Estimates for ideal, clean interfaces

{"formula": "F-43m ScPdSb(100) on F-43m ZnTe(100)", "xc": "ML-estimated r2SCAN+rVV10", "work of separation W_sep [J/m²]": 1.32}
{"formula": "Fm-3m TaC(100) on F-43m CdTe(111)B", "xc": "ML-estimated r2SCAN+rVV10", "remark": "this method failed a lab check: work of separation", "work of separation W_sep [J/m²]": 0.71}
{"formula": "Fd-3m ScNi2(111) on P63mc BeO(11-20)", "xc": "ML-estimated r2SCAN+rVV10", "remark": "this method failed a lab check: work of separation", "work of separation W_sep [J/m²]": 1.14}
{"formula": "Y2C3(110) (I-43d)/LaInO3(100) (Pnma) stack", "xc": "ML-estimated r2SCAN+rVV10", "remark": "this method failed a lab check: work of separation", "work of separation W_sep [J/m²]": 2.95}
{"formula": "P63/mmc Ti3AlC2(0001) on Fm-3m ScSb(100)", "xc": "ML-estimated r2SCAN+rVV10", "work of separation W_sep [J/m²]": 2.73}
{"formula": "Tc(0001) (P6_3/mmc)/PdCoO2(01-15) (R-3m) stack", "xc": "ML-estimated r2SCAN+rVV10", "work of separation W_sep [J/m²]": 3.53}
{"formula": "CoAl(110) (Pm-3m)/SrMoO4(001) (I4_1/a) stack", "xc": "ML-estimated r2SCAN+rVV10", "remark": "this method failed a lab check: work of separation", "work of separation W_sep [J/m²]": 0.82}
{"formula": "Mg(10-11) (P6_3/mmc)/BaTiF6(01-12) (R-3m) stack", "xc": "ML-estimated r2SCAN+rVV10", "remark": "this method failed a lab check: work of separation", "work of separation W_sep [J/m²]": 0.8}
{"formula": "Cu3TaSe4(110) (P-43m)/SrZrO3(001) (Pnma) stack", "xc": "ML-estimated r2SCAN+rVV10", "work of separation W_sep [J/m²]": 0.86}
{"formula": "Nb6C5(11-1) (C2/m)/SrY2O4(100) (Pnma) stack", "xc": "ML-estimated r2SCAN+rVV10", "remark": "this method failed a lab check: work of separation", "work of separation W_sep [J/m²]": 1.06}
{"formula": "Ir3Si(001) (I4/mcm)/Ba3GeO(010) (Pnma) stack", "xc": "ML-estimated r2SCAN+rVV10", "remark": "this method failed a lab check: work of separation", "work of separation W_sep [J/m²]": 1.69}
{"formula": "Fddd TiGe2(010) on P-3m1 Ba5Nb4O15(0001)", "xc": "ML-estimated r2SCAN+rVV10", "remark": "this method failed a lab check: work of separation", "work of separation W_sep [J/m²]": 0.48}
{"formula": "Pt2Ge(10-11) (P-62m)/ScAlN2(010) (Pmc2_1) [wurtzite (10-10)] stack", "xc": "ML-estimated r2SCAN+rVV10", "remark": "this method failed a lab check: work of separation", "work of separation W_sep [J/m²]": 2.33}
{"formula": "PbI2(0001) (P6_3mc)/CuPN2(100) (I-42d) stack", "xc": "ML-estimated r2SCAN+rVV10", "work of separation W_sep [J/m²]": 0.48}
{"formula": "Fm-3m LaSb(100) on P63/mmc Ti2AlC(0001)", "xc": "ML-estimated r2SCAN+rVV10", "work of separation W_sep [J/m²]": 2.38}
{"formula": "NiSb(10-10) (P6_3/mmc)/LaMg2(111) (Fd-3m) stack", "xc": "ML-estimated r2SCAN+rVV10", "work of separation W_sep [J/m²]": 2.31}